Estimated by a model fitted to DFT

surrogate hybrid DFT (HSE06) run on wurtzite GaN [P63mc], B on Ga's site next to interstitial Mn (remark: shallow levels aren't counted) finished: (+/0) defect level above the top of the valence band = 2.61 eV
estimated hybrid DFT (HSE06) run on 4H-CSi, Cl_C–Cl_C pair (remark: shallow levels aren't counted) finished: (3+/2+) defect level above the top of the valence band = 1.49 eV
ML-hybrid DFT (HSE06) run on α-quartz O2Si, Be_Si–S_O pair (remark: shallow levels aren't counted) finished: (3+/2+) defect level above the top of the valence band = 0.65 eV
ML-predicted hybrid DFT (HSE06) run on theta-Al2O3, B_Al–H_i pair (remark: shallow levels aren't counted) finished: (+/−) defect level above the top of the valence band = 4.49 eV
ML-hybrid DFT (HSE06) run on wurtzite AlN, Sn_Al–Zn_Al pair (remark: shallow levels aren't counted) finished: (0/2−) defect level above the top of the valence band = 4.97 eV
ML-estimated hybrid DFT (HSE06) run on HfZrO4 [Pc], Lu on Zr's site next to Mg on Zr's site, an ordered alloy (remark: shallow levels aren't counted) finished: (+/0) defect level above the top of the valence band = 0.66 eV
ML-predicted hybrid DFT (HSE06) run on monoclinic HfO2 [#14], Cd_Hf–Si_Hf pair (remark: shallow levels aren't counted) finished: (−/2−) defect level above the top of the valence band = 1.39 eV
ML-hybrid DFT (HSE06) run on monoclinic O2Zr, Hf_Zr–Cu_i pair (remark: shallow levels aren't counted) finished: (3+/2+) defect level above the top of the valence band = 0.52 eV
ML-estimated hybrid DFT (HSE06) run on beta-Ga2O3 [#12], In_Ga–Fe_i pair (remark: shallow levels aren't counted) finished: (2+/+) defect level above the top of the valence band = 2.03 eV
ML-estimated hybrid DFT (HSE06) run on 2H-MoS2, C_Mo–La_Mo pair (remark: shallow levels aren't counted) finished: (0/−) defect level above the top of the valence band = 0.47 eV